Values estimated by a neural network for real and hypothetical materials

[ML-HSE06] (111̄)-oriented O6 Sn1 Zr2 surface in C2/c, from the bulk band edges: ionization potential (IP) = 8.20 eV
[ML-r2SCAN] (013)-oriented Be1 Mg1 Sb4 surface in F222, from the bulk band edges: ionization potential (IP) = 4.88 eV
[ML-HSE06] C4H8N16O2 in P-1, (001) surface, from the bulk band edges: ionization potential (IP) = 7.21 eV
[ML-HSE06] (041)-oriented Ga4 O9 Tb2 surface in Pbam, from the bulk band edges (remark: 4f levels left out): ionization potential (IP) = 7.75 eV
[ML-HSE06] (001)-oriented lutetium oxyiodide surface in P4/nmm, from the bulk band edges: ionization potential (IP) = 6.84 eV
[ML-HSE06] (101̄)-oriented Cr3 Li1 O8 surface in C2/m, from the bulk band edges: ionization potential (IP) = 8.72 eV
[ML-r2SCAN+U] TiMn8Be2O18 in I422, (312) surface, from the bulk band edges: ionization potential (IP) = 6.11 eV
[ML-HSE06] (0001)-oriented Hf7 O16 Sr2 surface in R3̄, from the bulk band edges: ionization potential (IP) = 7.26 eV
[ML-r2SCAN+U] (0001)-oriented Cr1 O6 Sc1 Te1 surface in P3̄1c, from the bulk band edges: ionization potential (IP) = 7.82 eV
[ML-r2SCAN] BeB2O4 in P43212, (101) surface, from the bulk band edges: ionization potential (IP) = 8.51 eV
[ML-HSE06] (010)-oriented barium tellurite surface in P2₁/m, from the bulk band edges: ionization potential (IP) = 6.43 eV
[ML-r2SCAN] (101)-oriented Ag7 Cr8 Na1 Se24 Zr4 surface in Pmmn, from the bulk band edges: ionization potential (IP) = 5.03 eV
[ML-r2SCAN] (31̄2̄1)-oriented Ca1 In2 O6 Zr1 surface in R3, from the bulk band edges: ionization potential (IP) = 6.62 eV
[ML-r2SCAN] Ba7ZrTa16O48 in P1, (101) surface, from the bulk band edges: ionization potential (IP) = 4.02 eV
[ML-r2SCAN+U] (112)-oriented Al2 Ba1 O14 P4 surface in P1̄, from the bulk band edges: ionization potential (IP) = 8.47 eV
[ML-HSE06] (101̄)-oriented dysprosium borate surface in P2₁/m, from the bulk band edges (remark: 4f levels left out): ionization potential (IP) = 7.40 eV